Machine-learning estimates, not calculations

Crystal & Symmetry & System & Theory & Remark & Result \\
\hline
rutile germania & - & Cl at the O position paired with N at the O position (Cl(O)–N(O)) & ML-predicted HSE06 hybrid DFT & - & pair binding energy for neutral pair from neutral constituents (positive = bound) 2.18 eV \\
zinc-blende GaP & F-43m & F on P's site next to La on Ga's site & ML-HSE06 hybrid DFT & - & pair binding energy for (F(P)-La(Ga))[0] formed from F(P)[0] + La(Ga)[0] (positive = bound) 1.37 eV \\
monoclinic hafnia & - & Lu at the Hf position paired with Mg at the Hf position (Lu(Hf)–Mg(Hf)) & ML-estimated HSE06 hybrid DFT & - & pair binding energy for (Lu(Hf)-Mg(Hf))[0] formed from Lu(Hf)[-] + Mg(Hf)[+] (positive = bound) 0.74 eV \\
monoclinic zirconium dioxide & - & P at the O position paired with Re at the Zr position (P(O)–Re(Zr)) & ML-predicted HSE06 hybrid DFT & - & pair binding energy for (P(O)-Re(Zr))[+] formed from P(O)[-] + Re(Zr)[2+] (positive = bound) 1.47 eV \\
tetragonal STO & I4/mcm & Ca at the Ti position paired with Nb at the Ti position (Ca(Ti)–Nb(Ti)) & estimated HSE06 hybrid DFT & - & pair binding energy for neutral pair from neutral constituents (positive = bound) 2.31 eV \\
wurtzite zinc oxide & - & Ta at the Zn position paired with interstitial Fe (Ta(Zn)–Fe(i)) & estimated HSE06 hybrid DFT & - & pair binding energy for (Ta(Zn)-Fe(i))[+] formed from Ta(Zn)[+] + Fe(i)[0] (positive = bound) 0.2 eV \\
hafnon (hafnium silicate) & - & C at the Si position paired with Y at the Si position (C(Si)–Y(Si)) & ML-estimated HSE06 hybrid DFT & shallow levels aren't counted & ε(+/2+) − E_v 0.35 eV \\
wurtzite aluminum nitride & P63mc & S at the N position paired with Sr at the Al position (S(N)–Sr(Al)) & surrogate HSE06 hybrid DFT & shallow levels aren't counted & ε(0/+) − E_v 0.88 eV \\
HfZrO4 (HZO) & Pc & Al at the Hf position paired with Se at the O position (Al(Hf)–Se(O)), an ordered alloy & ML-predicted HSE06 hybrid DFT & - & pair binding energy for Fermi level at the conduction band minimum (positive = bound) 0.93 eV \\
diamond cubic Si & Fd-3m & Ag on Si's site next to interstitial F & surrogate HSE06 hybrid DFT & - & pair binding energy for neutral pair from neutral constituents (positive = bound) 1.47 eV \\
bulk 2H-tungsten disulfide & P63/mmc & P(i) diffusion, neutral & ML-HSE06 hybrid DFT & - & migration barrier 0.94 eV \\
cubic boron arsenide & - & C at the As position paired with La at the B position (C(As)–La(B)) & ML-predicted HSE06 hybrid DFT & shallow levels aren't counted & ε(-/0) − E_v 0.26 eV \\
hexagonal La2O3 & P-3m1 & P on La's site next to Y on La's site & estimated HSE06 hybrid DFT & - & pair binding energy for (P(La)-Y(La))[3-] formed from P(La)[3-] + Y(La)[0] (positive = bound) 0.15 eV \\
rock-salt magnesium oxide & - & Cd at the Mg position paired with Sr at the Mg position (Cd(Mg)–Sr(Mg)) & estimated HSE06 hybrid DFT & - & pair binding energy for neutral pair from neutral constituents (positive = bound) 0.04 eV \\
cubic yttria & - & interstitial Cl paired with a native O interstitial (Cl(i)–O(i)) & surrogate HSE06 hybrid DFT & shallow levels aren't counted & E_c − ε(+/2+) 5.04 eV \\
monoclinic gallium(III) oxide & - & Mo at the Ga position paired with N at the O position (Mo(Ga)–N(O)) & ML-predicted HSE06 hybrid DFT & - & pair binding energy for (Mo(Ga)-N(O))[0] formed from Mo(Ga)[+] + N(O)[-] (positive = bound) 0.84 eV \\
wurtzite GaN & P63mc & O on N's site next to interstitial Cr & surrogate HSE06 hybrid DFT & shallow levels aren't counted & ε(+/2+) − E_v 1.93 eV \\
theta-aluminum oxide & - & Ag at the Al position paired with Cd at the Al position (Ag(Al)–Cd(Al)) & ML-HSE06 hybrid DFT & shallow levels aren't counted & E_c − ε(3-/2-) 3.57 eV \\
4H-silicon carbide & - & O at the Si position paired with Ti at the Si position (O(Si)–Ti(Si)) & ML-HSE06 hybrid DFT & - & pair binding energy for (O(Si)-Ti(Si))[-] formed from O(Si)[-] + Ti(Si)[0] (positive = bound) 0.94 eV \\
C & Fd-3m & Ru migration by the interstitial mechanism, diamond-cubic, charge +2 & surrogate HSE06 hybrid DFT & - & migration barrier 3.84 eV \\
zinc-blende indium phosphide & - & N at the P position paired with Re at the In position (N(P)–Re(In)) & surrogate HSE06 hybrid DFT & - & pair binding energy for (N(P)-Re(In))[+] formed from N(P)[0] + Re(In)[+] (positive = bound) 0.13 eV \\
WC-type tantalum nitride & P-6m2 & diffusion of N-site Te via N vacancies & ML-estimated r2SCAN meta-GGA & - & migration barrier 5.53 eV \\
InGaZnO4 (IGZO) & P2/m & Br at the O position paired with a Ga-on-Zn antisite defect (Br(O)–Ga(Zn)), an ordered alloy & estimated HSE06 hybrid DFT & - & pair binding energy for neutral pair from neutral constituents (positive = bound) -0.55 eV \\
hexagonal boron nitride & - & Si at the B position paired with interstitial Cr (Si(B)–Cr(i)) & ML-predicted HSE06 hybrid DFT & - & pair binding energy for (Si(B)-Cr(i))[-] formed from Si(B)[-] + Cr(i)[0] (positive = bound) 1.53 eV \\
rutile tin dioxide & - & La at the Sn position paired with interstitial N (La(Sn)–N(i)) & surrogate HSE06 hybrid DFT & shallow levels aren't counted & ε(0/+) − E_v 1.77 eV \\
quartz (silica) & P3221 & Nb at the Si position paired with Nb at the Si position (Nb(Si)–Nb(Si)) & ML-predicted HSE06 hybrid DFT & shallow levels aren't counted & ε(0/+) − E_v 4.19 eV \\
zinc-blende cadmium telluride & F-43m & diffusion of Te-site Se via Te vacancies, +2 charge state & ML-estimated r2SCAN meta-GGA & - & migration barrier 1.22 eV \\
cubic scandia & Ia-3 & B at the Sc position paired with Cl at the O position (B(Sc)–Cl(O)) & ML-HSE06 hybrid DFT & shallow levels aren't counted & ε(+/3+) − E_v 0.52 eV \\
ZrSiO4 (zirconium silicate) & I41/amd & interstitial Cr paired with interstitial vanadium & estimated HSE06 hybrid DFT & shallow levels aren't counted & E_c − ε(4+/5+) 4.69 eV \\
bixbyite indium(III) oxide & Ia-3 & N at the O position paired with S at the O position (N(O)–S(O)) & ML-predicted HSE06 hybrid DFT & - & pair binding energy for (N(O)-S(O))[+] formed from N(O)[+] + S(O)[0] (positive = bound) 1.64 eV \\
anatase (titanium dioxide) & - & F at the O position paired with interstitial Be (F(O)–Be(i)) & estimated HSE06 hybrid DFT & - & pair binding energy for neutral pair from neutral constituents (positive = bound) -0.23 eV \\
zinc-blende ZnTe & F-43m & Be(i) diffusion, +2 charge state & ML-predicted r2SCAN meta-GGA & - & migration barrier 0.52 eV \\